Approximate values: calculated results with some random noise added.

For the transition level below conduction band (0/-1) of the beryllium-aluminum pair (Be_{Ga}–Al_{Ga}) in wurtzite gallium(III) nitride, approximate HSE06 hybrid DFT yields 2.53 eV.
With approximate r2SCAN meta-GGA, the partition energy (inside Ge less inside Si) for the Ge/Si(111) heterostructure with an interfacial Ge or Si atom replaced by Se (sheet concentration of 1.95×10¹⁴ atoms/cm²) is 0.14 eV.
Approximate PBE0 | the vacancy-hafnium pair (Vac_{O}–Hf_{Al}) in rhombohedral LAO (R-3c) | binding energy (positive if they attract) (Hf_Al(+1) + v_O(0) → Hf_Al–v_O(+1)) | about -0.05 eV
For N on O's site next to W on Hf's site in HfZrO4 (Pc, an ordered alloy) (remark: a level of N_O–W_Hf may be missing), the approximate PBE0 transition level above valence band (+3/+1) is about 1.90 eV.
The approximate HSE06 hybrid DFT number for the partition energy (inside Ge less inside Si) of the Ge/Si(110) heterostructure with an interfacial Ge or Si atom replaced by Mg (sheet concentration of 1.59×10¹⁴ atoms/cm²) is about -1.06 eV.
In this work, the segregation energy (from the interior of Ge) for an interstitial hydrogen impurity at the film-substrate interface of Si0.5Ge0.5 on Ge(001) (sheet concentration of 1.55×10¹⁴ atoms/cm²) (remark: the alloy is an ordered stand-in) at the approximate r2SCAN meta-GGA level is about -0.15 eV.
